## AlSb0.5625As0.4375/In0.8125Ga0.1875As0.375P0.625, pseudomorphic on Zn0.625Cd0.375Se(001)
ML-HSE06+SOC results
remark: this method failed a lab check
hole barrier from the first layer into the second: 0.4 eV

## Al0.625Ga0.375As/In0.4375Al0.5625As0.375P0.625 on In0.25Al0.75P(001)
ML-HSE06+SOC results
remark: this method failed a lab check
hole barrier from the first layer into the second: 0.2 eV

## In0.5625Al0.4375As0.4375P0.5625/In0.5Al0.3125Ga0.1875As, pseudomorphic on GaAs(001)
ML-HSE06+SOC results
remark: this method failed a lab check
hole barrier from the first layer into the second: -0.4 eV

## Ga0.625In0.375P/Ga0.5In0.5As, pseudomorphic on GaAs(001)
ML-HSE06+SOC results
remark: this method failed a lab check
hole barrier from the first layer into the second: -0.6 eV

## Mg0.875Cd0.125S/In0.3125Al0.3125Ga0.375P, pseudomorphic on GaAs(110)
ML-HSE06+SOC results
remark: this method failed a lab check
hole barrier from the first layer into the second: -1.9 eV

## Al0.8125In0.1875As/Ga0.75In0.25As, pseudomorphic on InP(001)
ML-HSE06+SOC results
remark: this method failed a lab check
hole barrier from the first layer into the second: -0.4 eV

## GaSb/AlSb0.8125As0.1875, pseudomorphic on In0.125Al0.875Sb(001)
ML-HSE06+SOC results
remark: this method failed a lab check
hole barrier from the first layer into the second: 0.5 eV

## InP0.4375As0.5625/Al0.5In0.5As, pseudomorphic on GaSb(001)
ML-HSE06+SOC results
remark: this method failed a lab check
hole barrier from the first layer into the second: 0.0 eV

## In0.875Ga0.125As0.4375P0.5625/AlSb0.3125As0.6875, pseudomorphic on In0.375Ga0.625As(001)
ML-HSE06+SOC results
remark: this method failed a lab check
hole barrier from the first layer into the second: 0.0 eV

## InAs0.375P0.625/InAs0.5625P0.4375 on InP(110)
ML-HSE06+SOC results
remark: this method failed a lab check
hole barrier from the first layer into the second: -0.1 eV

## CdTe/Hg0.5625Cd0.4375Te on CdSe0.0625Te0.9375(110)
ML-HSE06+SOC results
remark: this method failed a lab check
hole barrier from the first layer into the second: -0.3 eV

## In0.1875Al0.0625Ga0.75As0.4375P0.5625/GaAs0.375Sb0.625 on InAs(110)
ML-HSE06+SOC results
remark: this method failed a lab check
hole barrier from the first layer into the second: -0.4 eV

## In0.375Al0.3125Ga0.3125As/In0.5Al0.1875Ga0.3125As0.8125Sb0.1875 on InP(001)
ML-HSE06+SOC results
remark: this method failed a lab check
hole barrier from the first layer into the second: -0.3 eV

## GaP0.3125As0.6875/AlP0.875As0.125, pseudomorphic on ZnSe(001)
ML-HSE06+SOC results
remark: this method failed a lab check
hole barrier from the first layer into the second: 0.8 eV

## In0.875Al0.125As/AlAs0.25Sb0.75 on GaSb(001)
ML-HSE06+SOC results
remark: this method failed a lab check
hole barrier from the first layer into the second: -0.1 eV

## In0.125Ga0.875As0.6875P0.3125/AlSb0.625P0.375, pseudomorphic on InP(001)
ML-HSE06+SOC results
remark: this method failed a lab check
hole barrier from the first layer into the second: 0.1 eV

## InP0.3125As0.6875/In0.625Ga0.375As0.625Sb0.375, pseudomorphic on InP(001)
ML-HSE06+SOC results
remark: this method failed a lab check
hole barrier from the first layer into the second: -0.5 eV

## In0.125Al0.4375Ga0.4375As/AlAs0.875Sb0.125 on InP(110)
ML-HSE06+SOC results
remark: this method failed a lab check
hole barrier from the first layer into the second: 0.1 eV

## Ge0.875Si0.125/Ga0.25In0.75P, pseudomorphic on Ge(001)
ML-HSE06+SOC results
remark: this method failed a lab check
hole barrier from the first layer into the second: 0.8 eV

## Ga0.6875In0.3125As/ZnTe0.25Se0.75, pseudomorphic on ZnSe0.75Te0.25(110)
ML-HSE06+SOC results
remark: this method failed a lab check
hole barrier from the first layer into the second: 0.6 eV

## Al0.6875Ga0.3125As0.875P0.125/Cd0.125Zn0.875Se, pseudomorphic on Ge(110)
ML-HSE06+SOC results
remark: this method failed a lab check
hole barrier from the first layer into the second: 0.6 eV

## In0.0625Al0.3125Ga0.625As0.25P0.75/AlP0.4375As0.5625, pseudomorphic on GaAs(001)
ML-HSE06+SOC results
remark: this method failed a lab check
hole barrier from the first layer into the second: 0.3 eV

## In0.125Ga0.875As0.625Sb0.375/Ga0.5In0.5Sb, pseudomorphic on GaSb(001)
ML-HSE06+SOC results
remark: this method failed a lab check
hole barrier from the first layer into the second: -0.3 eV

## Ga0.125In0.875As/In0.3125Al0.6875As0.375Sb0.625, pseudomorphic on InAs(001)
ML-HSE06+SOC results
remark: this method failed a lab check
hole barrier from the first layer into the second: -0.1 eV